formula & symmetry & case & theory & remark & result \\
\hline
ZrPdAl & P-62c & - & ML-r²SCAN & - & optical reflectivity R at 633 nm 58.8 % \\
Al0.4375Ga0.5625As/In0.5Ga0.5As0.9375P0.0625 on ZnSe(001) & - & - & ML-HSE06+SOC & - & predicted bandgap of the first layer 1.93 eV \\
BaCoO$_{6}$W & No. 5 & - & ML-r2SCAN+U & - & maximum local spin magnetic moment μ$_{spin}$ within a sphere 0.88 μ_B \\
As$_{4}$K$_{6}$TlV & No. 62 & - & ML-r2SCAN+SOC & - & spin splitting of the conduction band 0.0 meV \\
MgSn$_{4}$Te$_{5}$ & No. 166 & - & ML-r2SCAN+rVV10 & - & elastic tensor component C$_{13}$ 36 GPa \\
CaO$_{6}$Si$_{2}$Zn & No. 15 & - & ML-r²SCAN & - & phonon band center 458 cm-1 \\
CrGe$_{3}$O$_{2}$P$_{2}$Se$_{8}$ & No. 99 & - & ML-r2SCAN+rVV10 & - & hydrostatic bulk modulus 26 GPa \\
Ag$_{6}$Cs$_{3}$I$_{3}$O$_{13}$Zn & No. 63 & - & ML-r²SCAN & - & bandgap (r2SCAN, SOC not included) 2.07 eV \\
BaScCr2AgSe9O4 & R3m & (11-20) surface & ML-r²SCAN & - & predicted band gap at the surface 0.38 eV \\
YMnGa2Mo3Ru10 & P1 & - & ML-r²SCAN & - & longitudinal acoustic velocity 5.78 km s⁻¹ \\
BiMg$_{2}$Rb$_{2}$Sb & No. 15 & - & ML-r2SCAN+rVV10 & - & predicted band gap in the presence of spin-orbit coupling 0.83 eV \\
Au6AlSe2 & P21/m & - & ML-r2SCAN+rVV10 & probably metallic, and in good metals electrons carry most of the heat & minimum lattice thermal conductivity 0.366 W/m·K \\
IrLiSn$_{2}$ & No. 164 & - & ML-r2SCAN+rVV10 & - & resistivity–mean free path product along the worst axis 21.8 ×10⁻¹⁶ Ω m² \\
Ca$_{3}$CdO$_{8}$ & No. 148 & evaluated at temperature T = 300 K & ML-r²SCAN & - & lattice thermal conductivity at a crystallite size of 100 nm 3.71 W/m·K \\
S$_{8}$Ta$_{3}$V & No. 166 & - & ML-r2SCAN+rVV10 & - & elastic tensor component C$_{33}$ 36 GPa \\
interface of In$_{0.5625}$Ga$_{0.4375}$P with In$_{0.8125}$Al$_{0.1875}$As$_{0.75}$P$_{0.25}$ on a (001) InP substrate & - & - & ML-HSE06+SOC & - & predicted bandgap of the second layer 0.97 eV \\
Mg$_{8}$Mn$_{2}$O$_{12}$Zr & No. 139 & - & ML-r²SCAN & - & net magnetization 0.002 T \\
Ca$_{3}$O$_{12}$W$_{2}$Zn$_{3}$ & No. 230 & - & ML-DD-r2SCANH with spin-orbit coupling & - & difference between the lowest direct and fundamental band gaps (E$_{dir}$ − E$_{g}$) in DD-r2SCANH 0.006 eV \\
SrBi2Ta2O9 & Cmc21 & Ta vacancy, in the growth that favours it most & ML-r2SCAN with HSE06 band edges & further charges may be stable & defect formation energy of the -1 charge state for E$_{F}$ at the valence band edge 7.48 eV \\
Be$_{2}$LaPd$_{3}$ & No. 191 & - & ML-r²SCAN & - & hydrostatic bulk modulus 131 GPa \\
HfTiY4 & I422 & - & ML-r2SCAN+rVV10 & - & Poisson's ratio ν 0.270 \\
Rh$_{3}$SiZn$_{2}$ & No. 65 & - & ML-r²SCAN & - & transverse speed of sound 3.10 km s⁻¹ \\
Ba$_{2}$GeO$_{4}$ & No. 70 & - & ML-r2SCAN+SOC & - & spin-splitting coefficient α$_{VB}$ 0.0000 eV Å \\
antifluorite CMg$_{2}$ & - & zinc at the magnesium position (Zn$_{\mathrm{Mg}}$), growth conditions giving the lowest defect formation energy & ML-r2SCAN with HSE06 band edges & further charges may be stable & defect formation energy of the 0 charge state for E$_{F}$ at the valence band edge 0.65 eV \\